Approximate values from a learned model for materials that may not exist (not first-principles results).

Calculations on the (101) surface of LiHg2GaS4 in I-42m (from the bulk band edges) with ML-r²SCAN yield an IP of 6.2 eV.
With ML-HSE06, we obtain for the (12-32) surface of gaspéite (nickel carbonate) (from the bulk band edges) an IP of 8.2 eV.
Calculations on the ordered CdTe0.8S0.2(11-20) surface in No. 156 (from the bulk band edges) with ML-r²SCAN+rVV10 yield an IP of 5.4 eV.
With ML-HSE06, we obtain for the C8H9NO4S(001) surface in No. 2 (from the bulk band edges) an IP of 6.4 eV.
Calculations on the ScAgSeS(11-20) surface in No. 160 (from the bulk band edges) with ML-HSE06 yield an IP of 5.7 eV.
Calculations on the CaMg5O6(111) surface in No. 12 (from the bulk band edges) with ML-r²SCAN yield an IP of 4.9 eV.
Calculations on the SnBiO2F(10-1) surface in No. 11 (from the bulk band edges) with ML-HSE06 yield an IP of 5.2 eV.
Calculations on the zinc-blende lithium chloride(331) surface (from the bulk band edges) with ML-HSE06 yield an IP of 8.6 eV.
Calculations on the TlRb2BO3(100) surface in No. 198 (from the bulk band edges) with ML-r²SCAN yield an IP of 3.9 eV.
Calculations on the Sr6Se5O(131) surface in No. 12 (from the bulk band edges) with ML-HSE06 yield an IP of 4.8 eV.
With ML-r²SCAN, we obtain for the Sn2Be2AsN3(100) surface in No. 5 (from the bulk band edges) an IP of 5.2 eV.
Calculations on the (010) surface of MgMoO4 (magnesium molybdate) in No. 13 (from the bulk band edges) with ML-HSE06 yield an IP of 7.9 eV.
Calculations on the (001) surface of BaS (barium sulfide) in No. 62 (from the bulk band edges) with ML-r²SCAN+rVV10 yield an IP of 4.3 eV.
With ML-HSE06, we obtain for the DyLi3Cl6(10-1) surface in No. 14 (from the bulk band edges) (remark: 4f levels left out) an IP of 8.9 eV.
With ML-r²SCAN+U, we obtain for the Hf2SiO6(010) surface in No. 2 (from the bulk band edges) an IP of 7.9 eV.
Calculations on the (11-20) surface of PrInO3 (praseodymium indate) in No. 194 (from the bulk band edges) with ML-HSE06 (remark: 4f levels left out) yield an IP of 6.4 eV.
Calculations on the (30-31) surface of Mg3VS4 in P-6m2 (from the bulk band edges) with ML-HSE06 yield an IP of 4.9 eV.
Calculations on the WCrO4F(001) surface in No. 129 (from the bulk band edges) with ML-HSE06 yield an IP of 8.2 eV.
Calculations on the (21-31) surface of Mg3Al2O6 in R-3m (from the bulk band edges) with ML-r²SCAN yield an IP of 5.4 eV.
Calculations on the AlGa4CuTe8(001) surface in No. 111 (from the bulk band edges) with ML-r²SCAN+rVV10 yield an IP of 4.9 eV.
Calculations on the W6ZrRb8O24(010) surface in No. 12 (from the bulk band edges) with ML-HSE06 yield an IP of 7.5 eV.
Calculations on the CdBeSi2P4(001) surface in No. 82 (from the bulk band edges) with ML-r²SCAN yield an IP of 5.7 eV.
With ML-r²SCAN+rVV10, we obtain for the (11-1) surface of K4B(P2S6)2 in C2/c (from the bulk band edges) an IP of 5.4 eV.
Calculations on the CsSi3BP4(111) surface in No. 57 (from the bulk band edges) with ML-r²SCAN yield an IP of 4.3 eV.